Properties predicted by machine learning

With ML-r2SCAN+U, we obtain for the point defect V(P) (q = 0) in CaH2CrPO6 [P-1, No. 2] (P-rich) an E_form of 10.80 eV.
Calculations on AuInHfF6 [P21, No. 4] with ML-DFT (PBEsol) yield an estimated energy band gap of 0.57 eV.
Calculations on Ba2YCu2AlO7 [Ima2, No. 46] with ML-r2SCAN meta-GGA yield a bulk modulus B_0 of 117 GPa.
With ML-RPBE, we obtain for the (101) surface of NbIn14Ge7Te28S2 [P4/mmm] a DFT-RPBE adsorption energy E_ads of H of -0.15 eV.
With ML-r2SCAN+rVV10, we obtain for Pmmn TaNi3(010) on F-43m InP(110) (remark: this method failed a lab check) an interface separation energy of 3.13 J m⁻².
With ML-r2SCAN+rVV10 with HSE06 band edges, we obtain for CuAl2 (110) on cubic ZnS (110), lattice match 4 (remark: this method failed a lab check) a barrier height Φ_Bn of 1.32 eV.
With ML-r2SCAN meta-GGA, we obtain for TaV2O7 [Pa-3, No. 205] a heat of formation of -2.74 eV per atom.
With ML-r2SCAN meta-GGA, we obtain for Ca2SiO4 [C2/m] a r2SCAN-BTE orientationally averaged lattice thermal conductivity at 300 K in the isotopically pure limit of 4.2 W/m·K.
Calculations on amorphous Si15S80Se5 with an ML model of a learned potential yield a mass density of 1.93 g/cc.
Calculations on AcIn3Sn16Te20 [Cmcm, No. 63] with ML-r2SCAN+rVV10 yield an estimated energy band gap of 0.00 eV.
With an ML model of a dielectric-dependent hybrid+SOC, we obtain for β-Ga2O3/β-Al1.5In0.5O3 on β-Al1.25Ga0.75O3(001) (remark: this method failed a lab check) a VBO (β-Ga2O3 relative to β-Al1.5In0.5O3) of 0.16 eV.
With ML-HSE06 hybrid DFT, we obtain for the (10-10) facet of Y3CuTiS7 [P63, No. 173] (from the bulk band edges) a VBM depth below vacuum of 5.98 eV.